Predictions of a model fitted to DFT for materials that may not exist

Sc₄Al₄Co₇W₂ intermetallic in No. 51 was studied in ML-r2SCAN meta-GGA, where its mean sound velocity vm equals 3.7 km/s.

Within ML-r2SCAN meta-GGA, Na2SrYSi3Ge3Ir6 in R3m is found to have a mean sound velocity vm of 2.7 km/s.

AlAu₄ScTiZn in No. 1 was studied in ML-r2SCAN meta-GGA, where its mean sound velocity vm equals 1.8 km/s.

Within ML-r2SCAN meta-GGA, DyHf₂Ru₂Si₂ in No. 225 is found to have a mean sound velocity vm of 2.7 km/s.

Ni₂Ru₃Al intermetallic in No. 166 was studied in ML-r2SCAN meta-GGA, where its mean sound velocity vm equals 3.7 km/s.

ZnRhIn in Pnma was studied in ML-r2SCAN meta-GGA, where its mean sound velocity vm equals 2.4 km/s.

Within ML-r2SCAN meta-GGA, Ca10La5Mg15In6 in I41/amd is found to have a mean sound velocity vm of 2.8 km/s.

strontium hafnium nitride (Sr₇HfN₆) in No. 89 was studied in ML-r2SCAN meta-GGA, where its mean sound velocity vm equals 2.8 km/s.

Within ML-r2SCAN meta-GGA, HfTi₄Cr intermetallic in No. 12 is found to have a mean sound velocity vm of 3.0 km/s.

Ga₅La₃O₁₄Si in No. 150 was studied in ML-r2SCAN meta-GGA, where its mean sound velocity vm equals 3.3 km/s.

Mg4In4C in I4/mmm was studied in ML-r2SCAN meta-GGA, where its mean sound velocity vm equals 2.0 km/s.

Ni₃Ir intermetallic in No. 63 was studied in ML-r2SCAN meta-GGA, where its mean sound velocity vm equals 3.1 km/s.

Within ML-r2SCAN meta-GGA, Er5Au2S in I4/mcm is found to have a mean sound velocity vm of 1.9 km/s.

Within ML-r2SCAN meta-GGA, YPd3Au4 in Immm is found to have a mean sound velocity vm of 1.9 km/s.

B₂CLaRh₂ in No. 139 was studied in ML-r2SCAN meta-GGA, where its mean sound velocity vm equals 3.1 km/s.

Within ML-r2SCAN meta-GGA, LaYAg₄ intermetallic in No. 65 is found to have a mean sound velocity vm of 1.9 km/s.

Ca2NiB10 in Pbam was studied in ML-r2SCAN meta-GGA, where its mean sound velocity vm equals 6.6 km/s.

Within ML-r2SCAN meta-GGA, Mg2TiZrAs4 in P2/m is found to have a mean sound velocity vm of 3.5 km/s.

Within ML-r²SCAN+rVV10, C₂₂H₂₄Ca₂N₁₀O₁₂S₂ in No. 2 is found to have a mean sound velocity vm of 2.5 km/s.

Within ML-r2SCAN meta-GGA, magnesium tantalum zirconium nitride (MgTa₃Zr₂N₆) in No. 12 is found to have a mean sound velocity vm of 4.4 km/s.

Within ML-r2SCAN meta-GGA, S₄Sb₃Ti in No. 215 is found to have a mean sound velocity vm of 1.8 km/s.

PtIr₄Zn₃ intermetallic in No. 47 was studied in ML-r2SCAN meta-GGA, where its mean sound velocity vm equals 2.7 km/s.

Within ML-r2SCAN meta-GGA, CsLi₇O₁₄P₄ in No. 2 is found to have a mean sound velocity vm of 3.6 km/s.

barium copper oxide (BaCu₁₀O) in No. 216 was studied in ML-r2SCAN meta-GGA, where its mean sound velocity vm equals 2.3 km/s.